Please note that all values here are machine-learned estimates of the indicated method's results, not actual calculations or measurements. Some random noise has been added.

Result for C (Fd-3m) with Zn at an interstitial site sitting right next to an extra B atom between lattice sites, surrogate HSE06 level, pairing energy (isolated neutral defects minus neutral pair, positive if bound): 3.6 eV.
For reference, the surrogate HSE06 defect-pair binding energy (all species neutral, positive for attraction) for SiGe, ordered as zinc blende (the real alloy is random) with an interstitial Cr atom sitting right next to an interstitial Ni atom is 0.8 eV.
Next is a vacancy decorated with one Ga on adjacent substitutional sites in silicon after capturing one W atom in an interstitial position (remark: all defects neutral), where surrogate HSE06 puts the incremental interstitial binding energy at about 3.0 eV.
Property: segregation energy (final minus initial energy as the dopant leaves the semiconductor interior for the best interface site); system: the O_i defect at the buried interface of LaGe-covered Si(111) (remark: an idealized interface); surrogate r2SCAN value: -1.6 eV.
Estimated film-substrate work of separation (including relaxation, with the impurity remaining on the surface where it is more stable) for the Au(001)-on-Fe2P-type Pd2Si(0001) interface carrying 9.2e14 P atoms per square centimetre (remark: not checked against measurements) (surrogate r2SCAN): about 1.0 J/m2.
Our surrogate r2SCAN estimate of the relaxed work of separation (impurity left on the energetically preferred surface) for the V(110)/fluorite-type PbF2(111) boundary decorated with 5.5e14 Cl atoms per square centimetre (remark: not checked against measurements) is about 0.8 J/m2.
Surrogate HSE06 predicts the binding energy (separated minus paired, all defects neutral) for the Co_i defect and interstitial C on neighbouring sites in cubic BN to be 5.03 eV.
For an empty Si lattice site as a nearest neighbour of a single Zn atom replacing Ge in SiGe, ordered as zinc blende (the real alloy is random) (remark: all defects neutral), we find the surrogate HSE06 binding energy to be about 1.48 eV.
Note on anatase TiO2 with Ag substituting for Ti sitting right next to one Al atom in an interstitial position (remark: all defects neutral): defect-defect binding energy with surrogate HSE06 is 4.9 eV.
The predicted neutral complex binding energy for the nearest-neighbour configuration of one O atom in an interstitial position and one La atom in place of a host Ge atom in SiGe (F-43m), using surrogate HSE06, is 1.69 eV.
For a system consisting of the O interstitial and substitutional As on the La site in adjacent positions in the rhombohedral LaAlO3 lattice, the surrogate HSE06 binding energy (energy released when two neutral defects form a neutral pair) is 3.6 eV.
The surrogate r2SCAN prediction for the segregation energy (best interface site versus semiconductor bulk, negative values favour pile-up) of N on the Si sublattice at the buried interface of V3Pd (relaxed from COD 1523039)-covered Si(110) (remark: an idealized interface) is -2.2 eV.
